# Surrogate-model predictions for known or invented materials (not calculations)

Within ML-r²SCAN with HSE06 band edges, Si on Sb's site in ScNiSb in F-43m (in the growth that favours it most) (remark: further charges may be stable) is found to have a formation energy with Fermi level in mid gap of 0.38 eV.
Within ML-r²SCAN+rVV10 with HSE06 band edges, an As atom occupying a Se lattice site (As(Se)) in DySi2BiSe6 in C2/c, no. 15 (in the growth regime where the defect forms most readily) (remark: further charges may be stable) is found to have a formation energy with Fermi level in mid gap of 0.79 eV.
Within ML-r²SCAN with HSE06 band edges, W on Ba's site in Ba2WO5 in P4mm (in the growth that favours it most) (remark: further charges may be stable) is found to have a formation energy with Fermi level in mid gap of 0.47 eV.
Within ML-r²SCAN+rVV10 with HSE06 band edges, a Ti atom occupying a Ta lattice site (Ti(Ta)) in LaTa3W2MoS12 in P-1, no. 2 (in the growth regime where the defect forms most readily) (remark: further charges may be stable) is found to have a formation energy with Fermi level in mid gap of -0.01 eV.
A N atom occupying an O lattice site (N(O)) in monocalcium gallate (CaGa2O4) in Pnma, no. 62 was studied in an ML model of the study of a defect (r²SCAN, against HSE06's band edges) (remark: further charges may be stable), where its defect's formation energy in mid-gap, under the growth that favours it equals 2.31 eV.
Sb on S's site in Ag2S3 in Fdd2 was studied in an ML model of the study of a defect (r²SCAN, against HSE06's band edges) (remark: further charges may be stable), where its defect's formation energy in mid-gap, under the growth that favours it equals 0.59 eV.
An Al atom occupying a Cd lattice site (Al(Cd)) in wurtz-kesterite Ag2CdSnS4 (in the growth regime where the defect forms most readily) was studied in ML-r²SCAN+rVV10 with HSE06 band edges (remark: further charges may be stable), where its formation energy with Fermi level in mid gap equals 0.24 eV.
Within an ML model of the study of a defect (r²SCAN+rVV10, against HSE06's band edges), interstitial N in Al2SbAs in I-42d (remark: further charges may be stable) is found to have a defect's formation energy in mid-gap, under the growth that favours it of 3.40 eV.
An interstitial P atom (P(i)) in indium aluminum nitride (InAlN2) in Pna21, no. 33 was studied in an ML model of the study of a defect (r²SCAN, against HSE06's band edges) (remark: further charges may be stable), where its defect's formation energy in mid-gap, under the growth that favours it equals 4.91 eV.
Within ML-r²SCAN with HSE06 band edges, an interstitial H atom (H(i)) in BaGa2Si2O8 in C2/c, no. 15 (in the growth regime where the defect forms most readily) (remark: further charges may be stable) is found to have a formation energy with Fermi level in mid gap of 0.68 eV.
Antisite S on the Si sublattice (S(Si)) in Mg2SiS4 in Pnma, no. 62 (in the growth regime where the defect forms most readily) was studied in ML-r²SCAN with HSE06 band edges (remark: further charges may be stable), where its formation energy with Fermi level in mid gap equals 2.25 eV.
A Ga atom occupying a Cd lattice site (Ga(Cd)) in Mg2Cd2TeSe3 in C2, no. 5 (in the growth regime where the defect forms most readily) was studied in ML-r²SCAN+rVV10 with HSE06 band edges (remark: further charges may be stable), where its formation energy with Fermi level in mid gap equals -0.03 eV.